Compound  Space group  Theory  Formation energy per atom [eV/atom]
Rh2NiBi  Fm-3m  ML-r²SCAN  0.08
TlCr5Se8  C2/m  ML-r²SCAN  -0.80
Tl6MnVS8  P-43m  ML-r²SCAN+rVV10  -0.56
Rb2LaYbBi2  P-4m2  ML-r²SCAN+rVV10  -0.81
LiThGaSe2Cl6  Pnma  ML-r²SCAN+rVV10  -1.76
BiIn2O5  C2/c  ML-r²SCAN  -1.48
TlHf21Bi13N15  P4/mmm  ML-r²SCAN  -1.22
CuMgO2  Pmmm  ML-r²SCAN  -1.78
HfMn3Cu6Ni36Sb2  P-43m  ML-r²SCAN  -0.07
Ra5Nb2O9(O2)  Pmn21  ML-r²SCAN  -2.85
LiZnSiO3(OH)  P21  ML-r²SCANh  -2.24
CsBi2  Immm  ML-GGA-PBEsol  -0.30
ThSeSBr2  C2  ML-r²SCAN+rVV10  -1.61
LiScSe2  R-3m  ML-r²SCAN  -1.84
LiTbGe  P-62m  ML-r²SCAN  -0.81
Ba3Zr2Ni3C4O18  R-3  ML-r²SCAN+U  -2.43